Estimated by a model fitted to DFT

estimated r2SCAN+rVV10 predicts that rhombohedral LiPb (11-20) on a cubic HfB₁₂ (100) substrate has an ideal work of separation of 1.79 J m-2. estimated r2SCAN+rVV10 gives cubic NbC (100) on a hexagonal Ta₂AlC (0001) substrate an ideal work of separation of 4.29 J m-2. estimated r2SCAN+rVV10 gives cubic YH₂ (110) on a fcc Cu (100) substrate an ideal work of separation of 1.95 J m-2. estimated r2SCAN+rVV10 predicts that hexagonal Ti (0001) on a monoclinic AlNbO₄ (110) substrate (remark: this method failed a lab check: work of separation) has an ideal work of separation of 2.89 J m-2. estimated r2SCAN+rVV10 gives hexagonal BaAg₅ (11-21) on a pyrochlore Ca₂Ta₂O₇ (100) substrate (remark: this method failed a lab check: work of separation) an ideal work of separation of 1.42 J m-2. estimated r2SCAN+rVV10 predicts that cubic LuMg (100) on a cubic BaMoO₃ (100) substrate has an ideal work of separation of 3.16 J m-2. estimated r2SCAN+rVV10 predicts that I4/mmm In(101) on P4/nmm PrOBr(001) (remark: this method failed a lab check: work of separation) has an ideal work of separation of 0.24 J m-2. estimated r2SCAN+rVV10 gives P63/mmc Lu(10-11) on F-43m LuNiSb(110) (remark: this method failed a lab check: work of separation) an ideal work of separation of 2.51 J m-2. estimated r2SCAN+rVV10 gives orthorhombic Ir₃Si₄ (100) on a rhombohedral RbDyO₂ (10-14) substrate (remark: this method failed a lab check: work of separation) an ideal work of separation of 1.27 J m-2. estimated r2SCAN+rVV10 predicts that cubic Pd₁₃Te₃ (100) on a cubic TaIr₃ (100) substrate has an ideal work of separation of 4.91 J m-2. estimated r2SCAN+rVV10 gives hexagonal Ru₂B₃ (10-12) on a tetragonal MnF₂ (100) substrate (remark: this method failed a lab check: work of separation) an ideal work of separation of 1.11 J m-2. estimated r2SCAN+rVV10 gives fcc Pt (100) on a CsCl-type PrCd (100) substrate an ideal work of separation of 4.85 J m-2. estimated r2SCAN+rVV10 predicts that trigonal SiO₂ (10-10) on a rhombohedral BiAlO₃ (11-20) substrate has an ideal work of separation of 3.14 J m-2. estimated r2SCAN+rVV10 gives cubic Ti₂C (110) on a cubic Mo₃Ga (110) substrate an ideal work of separation of 4.26 J m-2. estimated r2SCAN+rVV10 gives cubic ScAs (100) on a tetragonal BaSrTi₂O₆ (110) [perovskite (100)] substrate (remark: this method failed a lab check: work of separation) an ideal work of separation of 1.79 J m-2. estimated r2SCAN+rVV10 predicts that orthorhombic AlGaN₂ (100) [wurtzite (11-20)] on a rhombohedral Ba₃W₂O₉ (11-20) substrate has an ideal work of separation of 0.82 J m-2. estimated r2SCAN+rVV10 gives tetragonal AlGaAs₂ (001) [zincblende (100)] on a defect chalcopyrite ZnIn₂Se₄ (100) substrate an ideal work of separation of 0.66 J m-2. estimated r2SCAN+rVV10 gives fcc Pd (100) on a cubic ScF₃ (110) substrate (remark: this method failed a lab check: work of separation) an ideal work of separation of 0.52 J m-2. estimated r2SCAN+rVV10 predicts that bcc Nb (110) on a cubic PbTe (110) substrate (remark: this method failed a lab check: work of separation) has an ideal work of separation of 1.87 J m-2. estimated r2SCAN+rVV10 gives P6/mmm HfB2(10-11) on P4/nmm LaSF(001) (remark: this method failed a lab check: work of separation) an ideal work of separation of 1.42 J m-2. estimated r2SCAN+rVV10 gives hcp Os (0001) on an orthorhombic Mo₂C (111) substrate an ideal work of separation of 4.74 J m-2. estimated r2SCAN+rVV10 gives tetragonal Mo₃B₂ (100) on a trigonal IrGe₄ (10-11) substrate an ideal work of separation of 3.55 J m-2. estimated r2SCAN+rVV10 predicts that hexagonal Ti (0001) on a cubic LaRu₂ (111) substrate has an ideal work of separation of 3.27 J m-2. estimated r2SCAN+rVV10 predicts that Im-3m Li(100) on P42/mmc PtS(101) (remark: this method failed a lab check: work of separation) has an ideal work of separation of 2.74 J m-2. estimated r2SCAN+rVV10 predicts that tetragonal CoPt (001) on a SnSe (010) [Cmcm] substrate (remark: this method failed a lab check: work of separation) has an ideal work of separation of 2.18 J m-2. estimated r2SCAN+rVV10 predicts that F-43m YNiBi(100) on F-43m CdSe(110) has an ideal work of separation of 1.1 J m-2. estimated r2SCAN+rVV10 predicts that rhombohedral Y₂C (0001) on an orthorhombic HfSi (110) substrate has an ideal work of separation of 2.12 J m-2. estimated r2SCAN+rVV10 gives P63/mmc Os(0001) on R-3m Ba3P2O8(0001) (remark: this method failed a lab check: work of separation) an ideal work of separation of 0.54 J m-2. estimated r2SCAN+rVV10 predicts that orthorhombic AlGaN₂ (010) [wurtzite (10-10)] on a rock-salt LiH (100) substrate has an ideal work of separation of 1.1 J m-2. estimated r2SCAN+rVV10 predicts that Sr (001) on B-terminated aluminium diboride-structured MgB₂ (10−14) (remark: this method has passed no lab check, and failed one on pairs that react) has an ideal work of separation of 1.67 J m-2. estimated r2SCAN+rVV10 predicts that cubic Ir (100) on a kesterite Cu₂ZnSnS₄ (100) substrate (remark: this method failed a lab check: work of separation) has an ideal work of separation of 2.9 J m-2. estimated r2SCAN+rVV10 predicts that Ru (0001) on SiC (11−20) (4H type) (remark: this method failed its lab check) has an ideal work of separation of 4.11 J m-2.